Estimates from a network trained on simulations for possibly hypothetical materials:

At the ML-r2SCAN level, the (10-10) Al7C3 surface in P63mc shows a NH3 adsorption energy (r2SCAN) of -1.03 eV.

According to an ML model of the study of adsorption in HSE06+D4 (starting from r²SCAN's structures), the (0001) surface of TaMn3Co6Pt4 in R-3m has a fluorine adsorption energy E_ads at the HSE06-D4 level of 0.18 eV.

At the ML model of the study of adsorption in HSE06+D4 (starting from r²SCAN's structures) level, the (121) surface of La4Pt in I4/m shows a nitrogen adsorption energy E_ads at the HSE06-D4 level of -2.81 eV.

According to ML-RPBE, the (110) surface of SrPb2Zn3W2O12 in C2/m has a RPBE Ead(N2) of 2.16 eV.